# Approximate values from a learned model for real and hypothetical materials (not calculations)

Ca5Cu2Li2N8Nb2 (space group P21) by ML-DFT-r2SCAN → m_e* 1.1 m0
Sr in Ti at 500 K by ML-DFT-r2SCAN → GB segregation free energy -0.5 eV